Rough figures, taken from calculations and perturbed at random

| crystal | space group | system | method | remark | result |
|---|---|---|---|---|---|
| monoclinic hafnium dioxide | P2$_{1}$/c, no. 14 | $\mathrm{La_{Hf}}$–$\mathrm{Zr_{Hf}}$ pair | approximate HSE06 | - | charge-state transition level (0/−) referenced to the VBM 0.74 eV |
| gallium mononitride | - | $\mathrm{In_{Ga}}$–$\mathrm{Ga_{i}}$ pair | approximate HSE06 | the host may rearrange around In_Ga–Ga_i(-1) | charge-state transition level (+/−) referenced to the VBM 3.16 eV |
| germanium | - | $\mathrm{V_{Ge}}$–$\mathrm{H_{i}}$ pair | approximate HSE06 | at or just beyond a band edge in HSE06 | charge-state transition level (+/0) referenced to the VBM -0.19 eV |
| aluminium nitride | - | $\mathrm{Zr_{Al}}$–$\mathrm{V_{Al}}$ pair | approximate HSE06 | at or just beyond a band edge in HSE06 | charge-state transition level (2−/3−) referenced to the VBM 5.61 eV |